Properties predicted by machine learning (not simulated directly):

crystal  symmetry  system  theory  remark  formation energy at the VBM for charge state 0 [eV]
orthorhombic Sr3In2P4  Pnnm  point defect C(P), in the growth that favours it most  ML-r2SCAN+rVV10 with HSE06 band edges  further charges may be stable  3.2
tetragonal ordered Cd0.5Zn0.5Se  P-4m2  point defect Li(Cd), in the growth that favours it most  ML-r2SCAN+rVV10 with HSE06 band edges  further charges may be stable  1.0
rhombohedral ordered ZnTe0.25Se0.75  R3m  point defect Ga(Zn), in the growth that favours it most  ML-r2SCAN+rVV10 with HSE06 band edges  further charges may be stable  1.0
leiteite ZnAs2O4  -  point defect C(O), in the growth that favours it most  ML-r2SCAN+rVV10 with HSE06 band edges  further charges may be stable  5.0
CdGeP2  Pna21  P on Cd's site, in the growth that favours it most  ML-r2SCAN+rVV10 with HSE06 band edges  further charges may be stable  2.2
rhombohedral PbHfS3  R3c  point defect S(Hf), in the growth that favours it most  ML-r2SCAN with HSE06 band edges  further charges may be stable  2.1
orthorhombic Dy2ZnSn2S5O3  Cmcm  point defect H(S), in the growth that favours it most  ML-r2SCAN with HSE06 band edges  further charges may be stable  1.8
orthorhombic Sc2Se3  Fddd  point defect F(Se), in the growth that favours it most  ML-r2SCAN with HSE06 band edges  further charges may be stable  1.2